Predictions of a model fitted to DFT.

Sr2ZnTe2F2 [P2/c] was studied in ML-r2SCAN and r2SCAN+rVV10, where its ε_ionic equals 6.